Output of a DFT surrogate for materials that may not exist (not simulated directly).

Crystal & Symmetry & Method & v$_m$ [km s⁻¹] \\
\hline
Zr$_5$In$_9$Pt$_6$ & No. 1 & ML-r2SCAN meta-GGA & 2.38 \\